Estimates, from a fitted model

# ML-estimated high-frequency dielectric constant; ML-estimated enthalpy of formation [eV per atom]
Na0.04Li0.96F | 1.91 -3.19
Yb2SeO6 | 3.66 -2.55
KGaS2 | 4.07 -1.26
Cs3TlF4 | 2.54 -2.55
IF3 | 2.93 -1.33
Sc0.97Y0.03N | 9.0 -2.14
Cr2SnS4 | 10.6 -0.76
Al0.23Ge0.005In0.015Ga0.75N | 4.84 -0.92
Y0.1Sn0.9O1.9 | 3.95 -2.15
Na5Ta3Ge3O16 | 3.45 -2.51
Ga0.8In0.2P | 9.1 -0.48
MgNb2Pb3S9 | 9.4 -0.91
Fe4SiS8 | 9.8 -0.61
Sc1.97Bi0.03O3 | 4.01 -3.91
Eu6Ge5Sb2Te4S13 | 6.8 -1.19
Sr3Hf3Mg3N8 | 6.1 -1.42
Mg0.85Li0.15SiP2 | 7.5 -0.55
CdSc2O4 | 3.90 -3.20
LaBaAsO | 7.3 -2.41
LuNbS4 | 8.1 -1.52
Cu0.71In1.29Se1.9 | 7.7 -0.54
CsBiCuO3 | 4.48 -1.26
CuBiSe2 | 16.6 -0.31
In0.05Tl0.95Cl | 4.78 -1.06